Estimated by a model fitted to DFT

| Formula | Symmetry | Case | Method | Result |
|---|---|---|---|---|
| wurtzite GaN | - | substitutional I impurity at the N site paired with a substitutional Nb impurity at the Ga site (I_N–Nb_Ga) | estimated HSE06 | pair binding energy for I_N²⁺ + Nb_Ga⁺ -> (I_N-Nb_Ga)³⁺ (positive means attraction) -0.61 eV |
| α-Al2O3 | #167 | substitutional B impurity at the Al site paired with a substitutional C impurity at the O site (B_Al–C_O) | ML-HSE06 | pair binding energy for B_Al⁰ + C_O²⁻ -> (B_Al-C_O)²⁻ (positive means attraction) 1.45 eV |
| C | #227 | B at a substitutional site paired with Cr in an interstitial position (B_C–Cr_i) | estimated HSE06 | pair binding energy for neutral defects (positive means attraction) 5.6 eV |
| sinoite (Si2N2O) | - | substitutional Al impurity at the Si site paired with a substitutional Y impurity at the Si site (Al_Si–Y_Si) | ML-estimated HSE06 | pair binding energy for Al_Si⁻ + Y_Si⁻ -> (Al_Si-Y_Si)²⁻ (positive means attraction) -0.77 eV |
| bixbyite In2O3 | Ia-3 | Ca on In's site next to Cl on O's site | ML-estimated HSE06 | pair binding energy for Ca_In⁻ + Cl_O⁺ -> (Ca_In-Cl_O)⁰ (positive means attraction) 0.6 eV |
| m-HfO2 | - | substitutional Al impurity at the Hf site paired with a substitutional Sr impurity at the Hf site (Al_Hf–Sr_Hf) | estimated HSE06 | pair binding energy for Fermi level at the host's own trapped hole's level (positive means attraction) 0.6 eV |
| 4H-SiC | P63mc | Au on Si's site next to interstitial K | estimated HSE06 | pair binding energy for Au_Si⁰ + K_i⁺ -> (Au_Si-K_i)⁺ (positive means attraction) 0.53 eV |
| zincblende CdTe | #216 | substitutional Ca impurity at the Cd site paired with a substitutional Fe impurity at the Cd site (Ca_Cd–Fe_Cd) | ML-predicted HSE06 | pair binding energy for Ca_Cd⁰ + Fe_Cd⁺ -> (Ca_Cd-Fe_Cd)⁺ (positive means attraction) 0.09 eV |
| monoclinic ZrO2 | #14 | substitutional Ca impurity at the Zr site paired with a substitutional Lu impurity at the Zr site (Ca_Zr–Lu_Zr) | surrogate HSE06 | pair binding energy for neutral defects (positive means attraction) 0.79 eV |
| diamond cubic Si | Fd-3m | interstitial Co next to interstitial Na | estimated HSE06 | pair binding energy for Fermi level in the middle of the gap (positive means attraction) -0.28 eV |
| zinc-blende GaAs | F-43m | Sc on Ga's site next to a vacancy of Ga | ML-estimated HSE06 | pair binding energy for Fermi level at the valence band maximum (positive means attraction) 0.14 eV |
| rutile GeO2 | #136 | substitutional Si impurity at the Ge site paired with Cr in an interstitial position (Si_Ge–Cr_i) | ML-estimated HSE06 | pair binding energy for Si_Ge⁰ + Cr_i⁰ -> (Si_Ge-Cr_i)⁰ (positive means attraction) 0.21 eV |
| diamond-cubic Ge | #227 | Zn at a substitutional site paired with Zn at a substitutional site (Zn_Ge–Zn_Ge) | ML-estimated HSE06 | pair binding energy for Fermi level in the middle of the gap (positive means attraction) -1.01 eV |
| beta-Ga2O3 | - | substitutional P impurity at the Ga site paired with a Ga interstitial (P_Ga–Ga_i) | estimated HSE06 | pair binding energy for P_Ga²⁺ + Ga_i⁺ -> (P_Ga-Ga_i)³⁺ (positive means attraction) 1.12 eV |
| c-BAs | - | As antisite on the B site paired with a substitutional Ti impurity at the B site (As_B–Ti_B) | ML-estimated HSE06 | pair binding energy for Fermi level in the middle of the gap (positive means attraction) 0.22 eV |
| 2H-WSe2 | #194 | substitutional Hf impurity at the W site paired with a substitutional Lu impurity at the W site (Hf_W–Lu_W) | ML-predicted HSE06 | pair binding energy for neutral defects (positive means attraction) 0.76 eV |